Machine-learning estimates, not calculations

At the ML-predicted HSE level, a nearest-neighbor C_O–Ta_Ti pair in anatase TiO2 (remark: shallow levels aren't counted) shows a (7+/5+) CTL above the VBM of 2.37 eV.

At the ML-predicted HSE level, Ag on Si's site next to Sb on Si's site in diamond cubic Si (space group Fd-3m) (remark: shallow levels aren't counted) shows a (+/0) CTL above the VBM of 0.35 eV.

At the ML-predicted HSE level, a nearest-neighbor Mg_Si–F_i pair in tetragonal HfSiO4 (space group I4_1/amd) (remark: shallow levels aren't counted) shows a (2+/+) CTL above the VBM of 0.24 eV.

At the ML-estimated HSE level, a nearest-neighbor N_O–Be_i pair in monoclinic HfZrO4 (space group Pc) (modeled as an ordered alloy) (remark: shallow levels aren't counted) shows a (5+/3+) CTL above the VBM of 1.33 eV.

At the ML-predicted HSE level, a nearest-neighbor As_Hf–Ta_Hf pair in monoclinic HfO2 (space group P2_1/c) (remark: shallow levels aren't counted) shows a (3-/4-) CTL above the VBM of 5.65 eV.

According to ML-predicted HSE, a nearest-neighbor As_O–Ti_Y pair in cubic Y2O3 (remark: shallow levels aren't counted) has a (-/2-) CTL above the VBM of 5.29 eV.

At the ML-predicted HSE level, a nearest-neighbor F_O–Ni_i pair in bixbyite Sc2O3 (remark: shallow levels aren't counted) shows a (-/2-) CTL above the VBM of 5.65 eV.

At the surrogate HSE level, a nearest-neighbor Hf_B–O_N pair in h-BN (remark: shallow levels aren't counted) shows a (2+/+) CTL above the VBM of 2.23 eV.

At the estimated HSE level, a nearest-neighbor Cl_N–Fe_Al pair in AlN (remark: shallow levels aren't counted) shows a (2+/+) CTL above the VBM of 1.72 eV.

According to ML-predicted HSE, a nearest-neighbor Sn_Ga–H_i pair in CuAu-type InGaAs2 (modeled as an ordered alloy) (remark: shallow levels aren't counted) has a (2+/0) CTL above the VBM of 0.46 eV.

According to surrogate HSE, Se on C's site next to Sn on C's site in C (space group Fd-3m) (remark: shallow levels aren't counted) has a (+/0) CTL above the VBM of 3.05 eV.

According to ML-estimated HSE, a nearest-neighbor La_In–V_In pair in monoclinic InGaZnO4 (space group P2/m) (modeled as an ordered alloy) (remark: shallow levels aren't counted) has a (2-/3-) CTL above the VBM of 1.6 eV.

At the ML-predicted HSE level, Fe on C's site next to Se on C's site in 4H-SiC (space group P63mc) (remark: shallow levels aren't counted) shows a (3+/2+) CTL above the VBM of 0.53 eV.

At the ML-HSE level, a nearest-neighbor Cu_Be–V_Be pair in bromellite (BeO) (remark: shallow levels aren't counted) shows a (2-/3-) CTL above the VBM of 5.54 eV.

According to ML-predicted HSE, a nearest-neighbor Ca_Ga–Co_i pair in GaN (remark: shallow levels aren't counted) has a (+/0) CTL above the VBM of 1.95 eV.

At the surrogate HSE level, a nearest-neighbor Ba_Al–Mo_Al pair in AlAs (remark: shallow levels aren't counted) shows a (0/-) CTL above the VBM of 1.52 eV.

At the ML-HSE level, a nearest-neighbor V_Al–V_La pair in rhombohedral LaAlO3 (space group R-3c) (remark: shallow levels aren't counted) shows a (2-/3-) CTL above the VBM of 1.22 eV.

At the estimated HSE level, a nearest-neighbor Fe_Al–Y_Al pair in alpha-Al2O3 (space group R-3c) (remark: shallow levels aren't counted) shows a (+/0) CTL above the VBM of 1.27 eV.

According to ML-predicted HSE, a vacancy of O next to interstitial Mn in Cu2O (space group Pn-3m) (remark: shallow levels aren't counted) has a (2+/+) CTL above the VBM of 0.89 eV.

At the ML-predicted HSE level, a nearest-neighbor Ca_In–S_O pair in bixbyite In2O3 (space group Ia-3) (remark: shallow levels aren't counted) shows a (+/-) CTL above the VBM of 2.1 eV.

According to estimated HSE, a nearest-neighbor Fe_In–Zn_In pair in InP (remark: shallow levels aren't counted) has a (0/-) CTL above the VBM of 0.21 eV.

At the estimated HSE level, a nearest-neighbor F_O–Cu_i pair in ZnO (remark: shallow levels aren't counted) shows a (2+/0) CTL above the VBM of 2.46 eV.

At the ML-HSE level, Ti on Zr's site next to W on Zr's site in monoclinic ZrO2 (space group P21/c) (remark: shallow levels aren't counted) shows a (2+/+) CTL above the VBM of 3.04 eV.

According to ML-predicted HSE, a nearest-neighbor S_O–V_Mg pair in MgO (remark: shallow levels aren't counted) has a (2+/+) CTL above the VBM of 1.42 eV.

According to ML-HSE, a nearest-neighbor As_Ga–V_Ga pair in monoclinic Ga2O3 (remark: shallow levels aren't counted) has a (+/0) CTL above the VBM of 1.35 eV.

According to ML-predicted HSE, a nearest-neighbor Sn_La–Sr_La pair in A-type La2O3 (remark: shallow levels aren't counted) has a (0/2-) CTL above the VBM of 3.72 eV.

According to estimated HSE, a nearest-neighbor P_Si–S_Si pair in zinc-blende SiGe (modeled as an ordered alloy) (remark: shallow levels aren't counted) has a (2+/+) CTL above the VBM of 0.35 eV.

At the ML-HSE level, a nearest-neighbor O_N–V_O pair in sinoite (Si2N2O) (remark: shallow levels aren't counted) shows a (0/-) CTL above the VBM of 4.44 eV.

According to estimated HSE, a nearest-neighbor Na_Mo–Ti_Mo pair in 2H-MoS2 (space group P6_3/mmc) (remark: shallow levels aren't counted) has a (2-/3-) CTL above the VBM of 1.13 eV.

At the surrogate HSE level, As on Ca's site next to interstitial Li in CaF2 (space group Fm-3m) (remark: shallow levels aren't counted) shows a (0/2-) CTL above the VBM of 7.29 eV.

At the ML-estimated HSE level, a nearest-neighbor Sb_Sn–Sn_O pair in rutile SnO2 (space group P4_2/mnm) (remark: shallow levels aren't counted) shows a (3+/2+) CTL above the VBM of 1.59 eV.

At the surrogate HSE level, a nearest-neighbor I_N–Na_Si pair in beta-Si3N4 (space group P6_3/m) (remark: shallow levels aren't counted) shows a (+/0) CTL above the VBM of 1.67 eV.